Properties predicted by machine learning for possibly hypothetical materials (not simulated directly):

formula & symmetry & system & functional & remark & result \\
\hline
amorphous Y39.5Sc5.4O30.9N24.3 & - & - & ML-r2SCAN+rVV10 & a learned potential made the glass & material density 4.90 g/cm^3 \\
two-layer NbO2I & - & - & ML-r2SCAN+rVV10 & this method failed a lab check & work of adhesion 0.267 J/m² \\
Cd4Co2SnIrO12 & #11 & - & ML-r2SCAN+U & - & shear elastic modulus 73 GPa \\
HfTe2/1L GaTe junction & - & - & ML-r2SCAN+rVV10 with HSE06 band edges & this method failed a lab check & n-type SBH 1.28 eV \\
MnBr2·4H2O & #14 & - & ML-r2SCAN+U & - & hole effective mass m_h* 10.6 mₑ \\
RaSc3PW3O14 & P63/mmc & interstitial K, in the growth that favours it most & ML-r2SCAN with HSE06 band edges & further charges may be stable & midgap formation energy 2.50 eV \\
Mo(110)/PbWO4(101) & - & - & ML-r2SCAN+rVV10 with HSE06 band edges & - & n-type SBH 1.41 eV \\
bilayer TiBr2 & - & - & ML-r2SCAN+rVV10 & this method failed a lab check & work of adhesion 0.201 J/m² \\
AlTiNS2 & #8 & - & ML-HSE06 hybrid DFT & - & predicted band gap E_g 1.02 eV \\
MgRu2 & C2/m & (101) surface & ML-RPBE & - & CO adsorption energy using the revised PBE functional of Hammer, Hansen and Nørskov -1.94 eV \\
ZrSi2S6 & C2/m & - & ML-r2SCAN+rVV10 & - & shear elastic modulus 15.9 GPa \\
bct In(101)/tetragonal SnO2(100), coincidence cell 2 & - & - & ML-r2SCAN+rVV10 & this method failed a lab check & interfacial work of separation 0.97 J/m² \\